{"formula": "tetragonal BeGa₂SiN₄", "sg": "I4̄2m, tetragonal", "case": "Tm_Be center, under the most favorable growth conditions for the defect", "xc": "ML-r2SCAN with HSE06 band edges", "remark": "further charges may be stable", "formation energy ΔE_f with the Fermi level at the center of the bandgap [eV]": 1.94}
{"formula": "orthorhombic Ca₂RuP₄", "sg": "Pbca, orthorhombic", "case": "Ruᵢ center", "xc": "ML-r2SCAN with HSE06 band edges", "remark": "further charges may be stable", "charge-state transition level (-/0) referenced to the VBM [eV]": 0.78}
{"formula": "monoclinic Mg₂Si₂NP₃", "sg": "C2, monoclinic", "case": "(0 0 1) facet, from the bulk band edges", "xc": "ML-r²SCAN", "valence band maximum below the vacuum level [eV]": 4.89}
{"formula": "Ga₀.₅Al₀.₅As–Al₀.₀₆₂₅Ga₀.₉₃₇₅As₀.₇₅Sb₀.₂₅ heterointerface, pseudomorphic on AlAs₀.₉₃₇₅P₀.₀₆₂₅(001)", "xc": "ML-HSE06 + spin-orbit coupling", "remark": "this method failed a lab check", "conduction-band edge of Al₀.₀₆₂₅Ga₀.₉₃₇₅As₀.₇₅Sb₀.₂₅ above that of Al₀.₅Ga₀.₅As [eV]": -0.27}